Surrogate-model predictions

| crystal | symmetry | case | method | result |
|---|---|---|---|---|
| quartz (SiO2) | P3221, no. 154 | Br–K defect pair (Br_O–K_i) | ML-estimated HSE06 hybrid DFT | binding energy (positive = bound) for Fermi level at the valence band maximum -0.89 eV |
| zinc-blende ZnS | - | Ga–Mg defect pair (GaZn–MgZn) | surrogate HSE06 hybrid DFT | binding energy (positive = bound) for Fermi level at the conduction band minimum 0.07 eV |